Approximate values: calculated results with some random noise added.

With exchange and correlation described by approximate HSE06+SOC, the VBO (Cd0.0625Mg0.9375S relative to Hg0.1875Zn0.8125S0.5Se0.5) for Cd0.0625Mg0.9375S/Hg0.1875Zn0.8125S0.5Se0.5 on ZnSe(001) is -1.37 eV.
Estimated energy of segregation from the germanium interior to the interface for the Si0.5Ge0.5/Ge(001) interface containing Li interstitials (1.55×10¹⁴ per cm²) (remark: the alloy is an ordered stand-in) (approximate r2SCAN): about -0.06 eV.
In this work, the pairing energy (> 0 is attractive) for neutral pair from neutral constituents for the complex formed by Be on the Ga site and Zn on the Ga site in zinc-blende gallium arsenide (F-43m) at the approximate HSE06 level is about -0.16 eV.
Using approximate r2SCAN, we find that the minimum computed energy of the pair at 5.08 Å relative to the pair at its shortest separation (total charge +2) for Zr on In's site next to Zr on In's site in bixbyite In2O3 (Ia-3) is about 0.1 eV.
The approximate PBE0 pairing energy (> 0 is attractive) for Si_Y⁺² + O_i⁺¹ → (Si_Y-O_i)⁺³ for the complex formed by Si on the Y site and an O self-interstitial in cubic yttria (remark: the host may rearrange around Si_Y–O_i(+3)) is about 1.13 eV.
